None of the values below was calculated or measured; each is a machine-learned estimate of what the named method would yield. Some random noise has been added.

Note on Sn(100) on ZrN(001) (rock salt structure) with 5.7e14 atoms/cm² of B between them (remark: this method has passed no lab check, and failed one on pairs that react): relaxed work of adhesion with estimated r2SCAN+rVV10 is 1.7 J/m².
[estimated HSE06] The defect binding energy (pair and separate parts all uncharged, positive means bound) for substitutional La on the Ge site immediately neighbouring substitutional Al in Ge is 0.8 eV.
In the estimated r2SCAN description of one Co atom in an interstitial position in the interfacial region of amorphous Al0.6Ti0.4O1.7/Si(001) (remark: an idealized interface; a learned potential made the glass), the best-site segregation energy is about -0.1 eV.
At the estimated HSE06 level, the neutral-interstitial binding energy for the complex formed when S at an interstitial site joins a monovacancy with three P substituted in its first shell in Si is 2.2 eV.
Modelling the nearest-neighbour configuration of Y occupying one Si site and a single N interstitial in SiGe, ordered as zinc blende (the real alloy is random) with estimated HSE06, one finds that the pair dissociation energy (energy needed to split the neutral pair into isolated neutral defects) is about 1.8 eV.
For an interstitial F atom immediately neighbouring a single Se atom replacing Ge in SiGe, ordered as zinc blende (the real alloy is random), the binding energy (energy released when two neutral defects form a neutral pair) expected from estimated HSE06 is 2.0 eV.
The estimated HSE06 functional places the association energy (energy released on pairing, with all species neutral) for the Nb interstitial and Cu on the Sc sublattice side by side in bixbyite Sc2O3 at 7.0 eV.
For the neutral-pair binding energy for Co substituting for Ge paired with an extra Li atom between lattice sites at nearest-neighbour distance in germanium, the estimated HSE06 value is 1.7 eV.
The estimated r2SCAN number for the relaxed separation energy per unit area of the Pt(111)/rhombohedral oxyfluoride-type YOF(0001) stack with S at 1/4 monolayer coverage between the layers (remark: not checked against measurements) is about 0.0 J/m2.
Q: What is the estimated r2SCAN segregation energy (dopant energy at the best interface site minus that inside the semiconductor) for one Be atom in place of a host Si atom at the interface of HfOs on Si(110) (remark: an idealized interface)? A: about -2.3 eV.
